| Crystal | Space group | Case | Theory | Tunnelling contribution as a percentage of thermal conductivity |
|---|---|---|---|---|
| Li₄ZrTi₃O₁₀ | P4₁2₁2 | at 300 K | ML-r2SCAN | 29.3 |
| RbK₂FeV₂O₈ | P1̄ | at 300 K | ML-r2SCAN+U | 40.9 |
| Th(AsSe4)F | C2/m | at 300 K | ML-r2SCAN | 14.1 |
| Ra₃P₆O₆N₈ | R3̄ | at 300 K | ML-r2SCAN | 7.9 |